Values estimated by a neural network for real and hypothetical materials (not simulated directly).

KF3 [R-3m] was studied in ML-HSE06, where its estimated band gap E_g equals 4.32 eV.
Within ML-r²SCAN+rVV10, C2/c Pd5B2(100)/P4mm BaTiO3(210), lattice match 3 (remark: this method failed a lab check) is found to have a work of interfacial separation of 1.52 J m⁻².
Within ML-r2SCAN, BaAsMg2 [No. 166] is found to have an estimated band gap E_g of 0.00 eV.
The (103) surface of Y2Fe5Al9 [I4/mmm] was studied in ML-RPBE, where its DFT-RPBE adsorption energy E_ads of H equals -0.62 eV.
Within ML-r²SCAN+rVV10, Fm-3m LiI(100) on C2221 BaNb2O6(021) (remark: this method failed a lab check) is found to have a work of interfacial separation of 0.54 J m⁻².
Pd3Ag5 [No. 166] was studied in ML-r2SCAN, where its bulk modulus B equals 132 GPa.
Within ML-r2SCAN, Lu3Bi(BO3)4 [No. 146] is found to have a mean linear CTE at 300 K of 3.7 10⁻⁶/K.
Within ML-r²SCAN+U, Tm24Cu7RuO48 [No. 25] is found to have a bulk modulus B of 163 GPa.
The (110) surface plane of ErZn3 [No. 63] was studied in ML-r2SCAN, where its surface energy per unit area equals 1.28 J m⁻².
I4_1/amd In2S3(001)/P-3m1 MgCl2(0001) was studied in ML-r²SCAN+rVV10 (remark: this method failed a lab check), where its work of interfacial separation equals 0.19 J m⁻².
Within ML-r2SCAN, a Pd3Pb contact to Si(001) is found to have a specific interfacial energy of -0.63 J m⁻².
Within ML-r2SCAN, ScY/Al2O3, interfacial oxygen 4.5 nm⁻² (remark: a learned potential made the glass) is found to have a work of separation W_sep without relaxation of 3.65 J m⁻².
Within ML-r²SCAN+rVV10 with HSE06 band edges, a vacancy on the Li sublattice in LiTlReCl6 [No. 163] (remark: further charges may be stable) is found to have an acceptor ionization energy (0/-) of 0.72 eV.
Hf6Cd6N [No. 227] was studied in ML-r²SCAN+rVV10, where its estimated band gap E_g equals 0.00 eV.
Within ML-r²SCAN+rVV10, Fm-3m TiN(100)/Fd-3m TiW(110) [bcc (110)] (remark: this method failed a lab check) is found to have a work of interfacial separation of 3.04 J m⁻².
Within ML-r²SCAN+rVV10, the (2-1-12) surface of Pt7Au2 [P-31m] is found to have an E_vac − E_F of 5.63 eV.
HfZnSnGe2Cl12 [No. 4] was studied in ML-r²SCAN and r²SCAN+rVV10, where its low-frequency dielectric constant equals 11.6.
Ag2CrCl6 [No. 2] was studied in ML-HSE06, where its estimated band gap E_g equals 0.07 eV.
Within ML-HSE06 + SOC, Si0.6875Ge0.3125/P on Si(001) (remark: this method failed a lab check) is found to have a ΔE_v (Si0.6875Ge0.3125 relative to P) of 0.28 eV.
In3AsS6 [C2/c] was studied in ML-r²SCAN+rVV10, where its E_f equals -0.56 eV/atom.
Ni4AgAl3 [Im-3m] was studied in ML-r2SCAN, where its estimated band gap E_g equals 0.00 eV.
the RuAl(110)/La-terminated La2SiO5(010) interface was studied in ML-r²SCAN+rVV10 (remark: this method failed a lab check), where its work of separation (WoS) equals 1.10 J m⁻².
Within ML-r²SCAN+rVV10, CsAgHfTe2S [No. 62] is found to have an estimated band gap E_g of 0.44 eV.
Within ML-PBEsol, BeAlBiTe [No. 18] is found to have a rigidity modulus of 30.1 GPa.
Within ML-r²SCAN and r²SCAN+rVV10, La4AsP3 [Amm2] is found to have a clamped-ion dielectric permittivity ε(∞) of 14.0.
1L-WSe2/ZrN(100) was studied in ML-r²SCAN+rVV10 with HSE06 band edges (remark: this method failed a lab check), where its Schottky barrier height for electrons equals 0.31 eV.
a 1L-MoS2 channel with a Ge0.6La0.4N1.2 dielectric was studied in ML-r²SCAN with hybrid band edges (remark: a learned potential made the glass; this method failed a lab check), where its conduction-band offset ΔE_c (barrier for electrons) equals 1.63 eV.
Within ML-r2SCAN, RbCuCrSe3 [No. 11] is found to have an estimated band gap E_g of 0.00 eV.
Within ML-r²SCAN on a learned potential's paths, V_Cu migration in Cu3P (cuprous phosphide) [No. 59] (path: the easiest) is found to have a migration barrier E_m of 0.40 eV.
Pd5Ga3 [No. 55] was studied in ML-r2SCAN, where its estimated band gap E_g equals 0.00 eV.
a-Hf0.55La0.45O1.775 was studied in ML-r²SCAN+rVV10 (remark: a learned potential made the glass), where its formation energy per atom (E_form) equals -3.77 eV/atom.
A Ga antisite on the Mg site in MgGa2O4 (magnesium gallate) [No. 14] (in the growth that favours it most) was studied in ML-r²SCAN with HSE06 band edges (remark: further charges may be stable), where its midgap formation energy equals -0.99 eV.